# Values estimated by a neural network

ML-r2SCAN gives amorphous Sb12Ge12Se76 (remark: a learned potential made the glass) a dielectric constant κ (static) of 11.9. ML-r2SCAN gives the tantalum ruthenium germanide Ta4Ru7Ge6 [Im-3m] a predicted E_gap of 0.00 eV. ML-r2SCAN+rVV10 gives the cadmium beryllium telluride CdBeTe2 [R3m] an effective mass of holes of 0.48 m₀. ML-HSE06 gives the potassium barium iodide K6BaI8 [C2] a predicted E_gap of 4.97 eV. ML-r2SCAN+rVV10 predicts that AsS [Fm-3m] (remark: without LO-TO splitting) has an ω_max(Γ) of 188 1/cm. ML-HSE06+SOC predicts that the interface of In0.75Al0.25As0.3125P0.125Sb0.5625 with Hg0.3125Mg0.6875Se0.1875Te0.8125, coherently strained to (001)-oriented MgS0.125Te0.875 (remark: this method failed a lab check) has a conduction band offset ΔEc (positive if lower in In0.75Al0.25As0.3125P0.125Sb0.5625) of 0.38 eV. ML-r2SCAN with HSE06 band edges gives a scandium-on-yttrium antisite defect in actinium yttrium scandium oxide AcYSc2O6 [C2/m] (remark: further charges may be stable) a (0/+1) donor level above the valence band of 0.64 eV. ML-r2SCAN with HSE06 band edges predicts that interstitial ytterbium in ytterbium aluminum oxide Yb2Al4O9 [Pbam] (in the growth environment that most promotes this defect) (remark: further charges may be stable) has a defect formation enthalpy with the Fermi energy at midgap of 2.38 eV. ML-r2SCAN gives Th2Sb3Ir2Pb3 [Pbcm] a predicted E_gap of 0.00 eV. ML-r2SCAN predicts that the cerium nickel boride Ce2Ni21B6 [Fm-3m] has a predicted E_gap of 0.00 eV. ML-r2SCAN with HSE06 band edges gives As on Se's site in Zr2N2Se [P63/mmc] (remark: further charges may be stable) a (−1/0) acceptor level above the valence band of 0.37 eV. ML-HSE06 gives the (100) surface of ErY2CuO6 [P-1] (from the bulk band edges) (remark: 4f levels left out) a VBM depth below vacuum of 6.86 eV.